Surrogate-model predictions

Fddd TiSi2(001) on I4/mcm Co2B(211)
functional: surrogate r2SCAN+rVV10
interface separation energy: 4.09 J/m2

Ru(0001)/shcherbinaite-type V2O5(001) stack
functional: surrogate r2SCAN+rVV10
remark: this method failed a lab check: a work of adhesion's change between two substrates
work of interfacial separation per unit area: 1.19 J/m2